Predictions of a model fitted to DFT for real and hypothetical materials:

We ran an ML model of a dielectric-dependent hybrid + SOC on the LaLuO3/Ba0.5Ca0.5SnO3 interface, coherently strained to (001)-oriented PrScO3 (remark: this method failed a lab check) and found that its conduction-band offset (second layer minus the first layer) is -3.69 eV.